Within ML-HSE06 with spin–orbit coupling, the Al0.3125In0.6875As/AlSb0.5As0.5 heterojunction, (001) orientation, at the in-plane lattice constant of In0.125Al0.875Sb is found to have a predicted band gap Eg of AlAs0.5Sb0.5 of 1.06 eV.
Y2FeSbO7 in Imma was studied in ML-r2SCAN+U, where its largest gap in the vibrational density of states (VDOS) equals 5 1/cm.